Estimates for ideal, clean interfaces

Fm-3m NiO(100)/R3m BaTiO3(11-20) interface by estimated r²SCAN+rVV10 => work of separation 1.04 J/m²
Fm-3m Pt(111)/Pnnm FeAs2(101) interface by estimated r²SCAN+rVV10 (remark: this method failed a lab check: work of separation) => work of separation 3.13 J/m²
Cmcm ZrSi(001) on I-4 Ti3Ge(101) by estimated r²SCAN+rVV10 => work of separation 3.66 J/m²
P6222 NbSi2(10-11)/Pna21 BeSiN2(010) interface by estimated r²SCAN+rVV10 (remark: this method failed a lab check: work of separation) => work of separation 2.17 J/m²
Pm-3m NiAl(111)/P63/mmc Zn(0001) interface by estimated r²SCAN+rVV10 => work of separation 2.97 J/m²
CuPd(110)/Ti5Si3(10−10) by estimated r²SCAN+rVV10 (remark: this method has passed no lab check, and failed one on pairs that react) => work of separation 4.39 J/m²
P42/mnm Ti2N(110) on P-3m1 MgCl2(0001) by estimated r²SCAN+rVV10 (remark: this method failed a lab check: work of separation) => work of separation 0.46 J/m²
Fd-3m MgCu2(110)/Pbam Ti9Se2(100) interface by estimated r²SCAN+rVV10 => work of separation 3.3 J/m²
R-3m KDyS2(0001) on P42/ncm AuBr(001) by estimated r²SCAN+rVV10 => work of separation 0.3 J/m²
R-3m LiRhO2(10-14) on F-43m CdS(100) by estimated r²SCAN+rVV10 => work of separation 1.12 J/m²
Fm-3m VH2(111)/Fm-3m SrCl2(111) interface by estimated r²SCAN+rVV10 (remark: this method failed a lab check: work of separation) => work of separation 0.29 J/m²
P4/mbm Ta3B2(100)/I4/mcm Zr2Ni(101) interface by estimated r²SCAN+rVV10 => work of separation 4.55 J/m²